# Estimates from a network trained on simulations for real and hypothetical materials (not calculations)

compound, symmetry, system, theory, result
PaMn2Zn, Fm-3m, (331) surface plane, ML-r2SCAN+rVV10, work function 3.7 eV
ZrB2 on GaSb(110), -, -, ML-r²SCAN, interface energy 1.8 J/m²